Output of a DFT surrogate.

When Sr2PdMgN in P21/m is calculated with ML-r2SCAN meta-GGA, the cohesive energy is 3.4 eV atom⁻¹.